Calculated results with some random noise added

Task: estimate the approximate HSE06 result for the (Co<sub>i</sub> + Al<sub>Si</sub>) complex in c-silicon.
Answer: binding energy (positive if they attract) (Fermi level at the valence band's top) 0.85 eV

Q: What does approximate HSE06 give for the (N<sub>O</sub> + Ge<sub>Y</sub>) complex in C-type yttrium oxide?
A: The binding energy (positive if they attract) (Ge_Y(+1) + N_O(0) → Ge_Y–N_O(+1)) is 0.92 eV.